Surrogate-model predictions

formula	method	separation work [J m-2]
tetragonal TiSb2 (101)/bcc Ta (110)	surrogate r2SCAN+rVV10	3.5
Fm-3m BaO(100) on Pnma NdRhO3(001)	surrogate r2SCAN+rVV10	1.2